Estimated by a model fitted to DFT

* zinc-blende ZnS, Fe on the Zn site adjacent to Cd on the Zn site: ML-DFT-HSE06 association energy (isolated defects minus complex) for Cd(Zn)^{0} + Fe(Zn)^{1-} → (Cd(Zn)–Fe(Zn))^{1-} 0.06 eV